# Surrogate-model predictions for materials that may not exist

A fluorine-on-oxygen antisite in F4OY2 in P4/nmm (under the most favorable growth conditions for the defect) was studied in ML-r2SCAN with HSE06 band edges (remark: further charges may be stable), where its formation energy with the Fermi level at midgap equals -1.56 eV. Within ML-r2SCAN+rVV10 with HSE06 band edges, selenium-site chlorine in Ag2CdSe2SnTe2 in C2 (under the most favorable growth conditions for the defect) (remark: further charges may be stable) is found to have a formation energy with the Fermi level at midgap of 0.86 eV. Chromium-site vanadium in CrInO6Sr3 in R-3c was studied in an ML model of the study of a defect (r2SCAN, against HSE06's band edges, with one trapped carrier's self-interaction removed) (remark: further charges may be stable), where its E_form (mid-gap Fermi level, growth conditions favoring the defect) equals 0.39 eV. Within ML-r2SCAN with HSE06 band edges, germanium-site aluminum in GeMgO3 in R-3 (under the most favorable growth conditions for the defect) (remark: further charges may be stable) is found to have a formation energy with the Fermi level at midgap of 0.49 eV. Within ML-r2SCAN with HSE06 band edges, a vacancy on the aluminum sublattice in AlCrSe4Zn in Imma (under the most favorable growth conditions for the defect) (remark: further charges may be stable) is found to have a formation energy with the Fermi level at midgap of 1.81 eV. Within ML-r2SCAN with HSE06 band edges, sulfur-site chlorine in ordered CuGaSe0.5S1.5 in C2 (under the most favorable growth conditions for the defect) (remark: further charges may be stable) is found to have a formation energy with the Fermi level at midgap of 0.97 eV. Interstitial C in Cu3PSe4 in Pmn21 was studied in an ML model of the study of a defect (r2SCAN, against HSE06's band edges) (remark: further charges may be stable), where its E_form (mid-gap Fermi level, growth conditions favoring the defect) equals 3.33 eV. Nb on W's site in Sr7W4O19 in C2/m was studied in an ML model of the study of a defect (r2SCAN, against HSE06's band edges, with one trapped carrier's self-interaction removed) (remark: further charges may be stable), where its E_form (mid-gap Fermi level, growth conditions favoring the defect) equals 0.58 eV. Within ML-r2SCAN with HSE06 band edges, zinc-site strontium in Bi6O15P2Zn in C2 (under the most favorable growth conditions for the defect) (remark: further charges may be stable) is found to have a formation energy with the Fermi level at midgap of 1.20 eV. Nitrogen at an interstitial site in Cu2I2RbSiTe2 in C2 was studied in an ML model of the study of a defect (r2SCAN+rVV10, against HSE06's band edges) (remark: further charges may be stable), where its E_form (mid-gap Fermi level, growth conditions favoring the defect) equals 3.37 eV. Within ML-r2SCAN with HSE06 band edges, a phosphorus-on-germanium antisite in chalcopyrite GeMgP2 (under the most favorable growth conditions for the defect) (remark: further charges may be stable) is found to have a formation energy with the Fermi level at midgap of 0.90 eV. Interstitial H in Ca2SnGeTe4 in R-3m was studied in an ML model of the study of a defect (r2SCAN, against HSE06's band edges) (remark: further charges may be stable), where its E_form (mid-gap Fermi level, growth conditions favoring the defect) equals 1.50 eV. Hydrogen at an interstitial site in GeIn2S in I-42d was studied in an ML model of the study of a defect (r2SCAN+rVV10, against HSE06's band edges) (remark: further charges may be stable), where its E_form (mid-gap Fermi level, growth conditions favoring the defect) equals 0.96 eV. Within ML-r2SCAN+rVV10 with HSE06 band edges, sulfur-site oxygen in PdS2 in Pbca (under the most favorable growth conditions for the defect) (remark: further charges may be stable) is found to have a formation energy with the Fermi level at midgap of 1.28 eV. A chromium-on-potassium antisite in CrKSe2 in Fd-3m (under the most favorable growth conditions for the defect) was studied in ML-r2SCAN+rVV10 with HSE06 band edges (remark: further charges may be stable), where its formation energy with the Fermi level at midgap equals 1.02 eV. Within ML-r2SCAN+rVV10 with HSE06 band edges, a mercury-on-cadmium antisite in CdHgOS in R3m (under the most favorable growth conditions for the defect) (remark: further charges may be stable) is found to have a formation energy with the Fermi level at midgap of 0.18 eV.